# Learned estimates of DFT results for known or invented materials (not first-principles results)

ZnS(10-10) (P63mc) [4H polytype] on a RuTe2(100) (Pa-3) substrate by ML-r2SCAN+rVV10 with HSE06 band edges → valence-band edge of ZnS above that of RuTe2 -0.8 eV